Learned estimates of DFT results (not first-principles results)

[an ML model of a dielectric-dependent hybrid + SOC] KTa0.25Sb0.75O3–La0.5Y0.5LuO3 heterointerface on a (001) KTaO3 substrate (remark: this method failed a lab check): electron barrier from the first layer into the second = 3.9 eV
[an ML model of a dielectric-dependent hybrid + SOC] La0.5Y0.5ScO3–KNbO3 heterointerface on a (001) LSAT substrate (remark: this method failed a lab check): electron barrier from the first layer into the second = -3.5 eV
[an ML model of a dielectric-dependent hybrid + SOC] Sr0.5Ca0.5ZrO3–LaAl0.5Y0.5O3 heterointerface on a (001) Sr0.5Pb0.5HfO3 substrate (remark: this method failed a lab check): electron barrier from the first layer into the second = 1.1 eV
[an ML model of a dielectric-dependent hybrid + SOC] AgNbO3/PbTiO3 on Sr0.5Pb0.5TiO3(001) (remark: this method failed a lab check): electron barrier from the first layer into the second = 0.5 eV
[an ML model of a dielectric-dependent hybrid + SOC] SrHfO3–BiAl0.25Sc0.75O3 heterointerface on a (001) Sr0.5Ca0.5TiO3 substrate (remark: this method failed a lab check): electron barrier from the first layer into the second = -1.5 eV
[an ML model of a dielectric-dependent hybrid + SOC] BaTiO3–BaZr0.5Sn0.5O3 heterointerface on a (001) SrSnO3 substrate (remark: this method failed a lab check): electron barrier from the first layer into the second = 2.8 eV
[an ML model of a dielectric-dependent hybrid + SOC] β-AlIn0.25Ga0.75O3–β-Al1.5In0.5O3 heterointerface on a (001) β-AlGaO3 substrate (remark: this method failed a lab check): electron barrier from the first layer into the second = 0.2 eV
[an ML model of a dielectric-dependent hybrid + SOC] β-Ga2O3–β-Al1.5In0.5O3 heterointerface on a (001) β-AlGaO3 substrate (remark: this method failed a lab check): electron barrier from the first layer into the second = 0.8 eV
[an ML model of a dielectric-dependent hybrid + SOC] Ba0.5Sr0.5Sn0.5Ti0.5O3/K0.5Ag0.5TaO3 on NaTa0.25Nb0.75O3(001) (remark: this method failed a lab check): electron barrier from the first layer into the second = -1.3 eV
[an ML model of a dielectric-dependent hybrid + SOC] K0.5Na0.5SbO3–Ba0.5Sr0.5HfO3 heterointerface on a (001) SrSnO3 substrate (remark: this method failed a lab check): electron barrier from the first layer into the second = 3.9 eV
[an ML model of a dielectric-dependent hybrid + SOC] β-Al0.75In0.5Ga0.75O3–β-Al1.5In0.25Ga0.25O3 heterointerface on a (001) β-Ga2O3 substrate (remark: this method failed a lab check): electron barrier from the first layer into the second = 0.8 eV
[an ML model of a dielectric-dependent hybrid + SOC] K0.5Ag0.5SbO3–BaSnO3 heterointerface on a (001) YAl0.5Lu0.5O3 substrate (remark: this method failed a lab check): electron barrier from the first layer into the second = 1.5 eV
[an ML model of a dielectric-dependent hybrid + SOC] BiScO3/PbSnO3 on KTa0.5Sb0.5O3(001) (remark: this method failed a lab check): electron barrier from the first layer into the second = -0.6 eV
[an ML model of a dielectric-dependent hybrid + SOC] β-Al0.75Ga1.25O3–β-Al1.25In0.5Ga0.25O3 heterointerface on a (−201) β-Al1.25In0.5Ga0.25O3 substrate (remark: this method failed a lab check): electron barrier from the first layer into the second = 0.1 eV
[an ML model of a dielectric-dependent hybrid + SOC] KNbO3–Na0.5Ag0.5TaO3 heterointerface on a (001) YAl0.5Sc0.5O3 substrate (remark: this method failed a lab check): electron barrier from the first layer into the second = 1.0 eV
[an ML model of a dielectric-dependent hybrid + SOC] BaHf0.25Ti0.75O3–YGa0.25Lu0.75O3 heterointerface on a (001) GdScO3 substrate (remark: this method failed a lab check): electron barrier from the first layer into the second = 3.0 eV